Calculated results with some random noise added

When a F substitutional on O adjacent to a F substitutional on O in rutile titanium dioxide is calculated with approximate HSE06 (remark: sensitive to the host's soft mode), the pair binding energy for F_O^{0} + F_O^{0} ⇌ (F_O–F_O)^{0} (positive = bound) is 0.48 eV.

When a vacancy on the Al sublattice adjacent to a Ca substitutional on Al in alpha-alumina (R-3c, #167) is calculated with approximate HSE06 (remark: Ca_Al–v_Al can rearrange into a lower defect; v_Al can rearrange into a lower defect), the pair binding energy for Ca_Al^{-1} + V_Al^{-2} ⇌ (Ca_Al–V_Al)^{-3} (positive = bound) is 0 eV.

We ran approximate HSE06 on an In-vacancy complex in germanium and found that its pair binding energy for In_Ge^{-1} + V_Ge^{-2} ⇌ (In_Ge–V_Ge)^{-3} (positive = bound) is 0.85 eV.

When a Ti substitutional on Ga adjacent to a C substitutional on O in monoclinic gallium oxide is calculated with approximate HSE06 (remark: the host may rearrange around C_O–Ti_Ga(+5); C_O–Ti_Ga(+5) may not be converged), the pair binding energy for C_O^{+4} + Ti_Ga^{+1} ⇌ (C_O–Ti_Ga)^{+5} (positive = bound) is -1.74 eV.